Machine-learning estimates, not calculations

ML-estimated r2SCAN+rVV10 predicts that CoGa(110) [Pm-3m] grown on Ni3P(110) [I-4] has an interfacial work of separation of 2.9 J m⁻².
ML-estimated r2SCAN+rVV10 gives Ni3P(110) [I-4] grown on Ni5Ge3(100) [C2] an interfacial work of separation of 3.1 J m⁻².
ML-estimated r2SCAN+rVV10 gives K2S3(010) [Cmc21] grown on TlCl(100) [Pm-3m] an interfacial work of separation of 0.5 J m⁻².
ML-estimated r2SCAN+rVV10 gives RbDyO2(10-14) [R-3m] grown on CdSe(11-20) [P63mc] an interfacial work of separation of 0.6 J m⁻².
ML-estimated r2SCAN+rVV10 predicts that I4/mmm NbPd3(101) on Pm-3m YZn(100) has an interfacial work of separation of 3.7 J m⁻².
ML-estimated r2SCAN+rVV10 predicts that Na(110) [Im-3m] grown on Cr3C2(100) [Pnma] has an interfacial work of separation of 1.4 J m⁻².
ML-estimated r2SCAN+rVV10 gives Pm-3m RuAl(100) on I4/mcm TiSb2(110) an interfacial work of separation of 4.1 J m⁻².
ML-estimated r2SCAN+rVV10 gives TiSi2(111) [Fddd] grown on YGe3(021) [Cmcm] an interfacial work of separation of 1.9 J m⁻².